# Properties predicted by machine learning for possibly hypothetical materials

[ML-r2SCAN meta-GGA] amorphous BTiOx (B:Ti = 96:4) (remark: a learned potential made the glass): low-frequency dielectric constant = 3.81
[ML-r2SCAN meta-GGA] amorphous SiZnPOx (Si:Zn:P = 56:25:19) (remark: a learned potential made the glass): low-frequency dielectric constant = 5.21
[ML-r2SCAN meta-GGA] TaPd2Co (Cmcm), (010) surface: surface formation energy = 2.01 J/m²
[ML-r2SCAN meta-GGA] NbTcB2 (Pnma): formation energy per atom = -0.62 eV per atom